Estimates for ideal, clean interfaces

When a tetragonal TiSb₂(101)/hexagonal GaN(112̄0) junction is calculated with estimated r²SCAN+rVV10 (remark: this method failed a lab check: work of separation), the work per unit area to separate the interface into two free surfaces is 1.5 J m⁻².
We ran estimated r²SCAN+rVV10 on a tetragonal Mo₅Si₃(100)/trirutile ZnSb₂O₆(100) junction (remark: this method failed a lab check: work of separation) and found that its work per unit area to separate the interface into two free surfaces is 3.6 J m⁻².
When the Sc(0001)/RuB₂(210) interface is calculated with estimated r²SCAN+rVV10 (remark: this method has passed no lab check, and failed one on pairs that react), the reversible work per unit area to separate the interface into two free surfaces is 4.4 J m⁻².
When Fm-3m RbCl(100) on P63/mmc BaAgP(10-10) is calculated with estimated r²SCAN+rVV10, the work per unit area to separate the interface into two free surfaces is 0.5 J m⁻².
When a h-YInO₃(101̄0)/cubic PbS(100) junction is calculated with estimated r²SCAN+rVV10, the work per unit area to separate the interface into two free surfaces is 0.7 J m⁻².
We ran estimated r²SCAN+rVV10 on a Ruddlesden-Popper Ca₃Ti₂O₇(100)/monoclinic ZrSe₃(001) junction and found that its work per unit area to separate the interface into two free surfaces is 0.4 J m⁻².
When P-6m2 NbN(10-11) on I4/m Nb5Te4(110) is calculated with estimated r²SCAN+rVV10, the work per unit area to separate the interface into two free surfaces is 1.9 J m⁻².
We ran estimated r²SCAN+rVV10 on a trigonal SnSe₂(0001)/β-Lu₂Si₂O₇(010) junction and found that its work per unit area to separate the interface into two free surfaces is 0.5 J m⁻².
We ran estimated r²SCAN+rVV10 on a SnSe(010) [Cmcm]/cubic Si(110) junction and found that its work per unit area to separate the interface into two free surfaces is 1.1 J m⁻².
When an α-Ga(001)/trigonal Ti₂O(0001) junction is calculated with estimated r²SCAN+rVV10, the work per unit area to separate the interface into two free surfaces is 3.4 J m⁻².
We ran estimated r²SCAN+rVV10 on Fd-3m LaMg2(111) on P63/mmc LaSeF(10-12) (remark: this method failed a lab check: work of separation) and found that its work per unit area to separate the interface into two free surfaces is 1.4 J m⁻².
When P-3m1 ZrSe2(0001) on R-3m RbNdSe2(10-11) is calculated with estimated r²SCAN+rVV10, the work per unit area to separate the interface into two free surfaces is 0.2 J m⁻².
When P63/mmc La(0001) on P63/mmc Li3P(10-10) is calculated with estimated r²SCAN+rVV10 (remark: this method failed a lab check: work of separation), the work per unit area to separate the interface into two free surfaces is 0.9 J m⁻².
We ran estimated r²SCAN+rVV10 on P-3m1 MgCl2(0001) on Pn-3m SiC2N4(111) and found that its work per unit area to separate the interface into two free surfaces is 0.3 J m⁻².
We ran estimated r²SCAN+rVV10 on I4/mmm Y2BiO2(001) on I4/mcm Nb5Si3(110) and found that its work per unit area to separate the interface into two free surfaces is 2.6 J m⁻².
When a fluorite-type PtIn₂(110)/cubic Pd₁₆S₇(110) junction is calculated with estimated r²SCAN+rVV10, the work per unit area to separate the interface into two free surfaces is 2.5 J m⁻².
When a rhombohedral CuRhO₂(011̄2)/cubic Rb₂O(100) junction is calculated with estimated r²SCAN+rVV10, the work per unit area to separate the interface into two free surfaces is 0.6 J m⁻².
When a cubic RuAl(100)/cubic ZrRh₃(111) junction is calculated with estimated r²SCAN+rVV10, the work per unit area to separate the interface into two free surfaces is 4.7 J m⁻².
When a tetragonal Nb₃Si₂(100)/tetragonal Ti₅Se₄(110) junction is calculated with estimated r²SCAN+rVV10, the work per unit area to separate the interface into two free surfaces is 2.7 J m⁻².
We ran estimated r²SCAN+rVV10 on a tetragonal Nb₃B₂(100)/cubic MgPd(110) junction and found that its work per unit area to separate the interface into two free surfaces is 2.8 J m⁻².
We ran estimated r²SCAN+rVV10 on a cubic LuMg(110)/hexagonal MnTe(101̄2) junction (remark: this method failed a lab check: work of separation) and found that its work per unit area to separate the interface into two free surfaces is 1.6 J m⁻².
When a cubic ZrB₁₂(100)/tetragonal TmOI(001) junction is calculated with estimated r²SCAN+rVV10 (remark: this method failed a lab check: work of separation), the work per unit area to separate the interface into two free surfaces is 0.6 J m⁻².
We ran estimated r²SCAN+rVV10 on Pm-3m ScAl3(110) on P63/mmc BaAgSb(10-10) (remark: this method failed a lab check: work of separation) and found that its work per unit area to separate the interface into two free surfaces is 1.1 J m⁻².
We ran estimated r²SCAN+rVV10 on a cubic RuAl(111)/bcc K(111) junction and found that its work per unit area to separate the interface into two free surfaces is 1.5 J m⁻².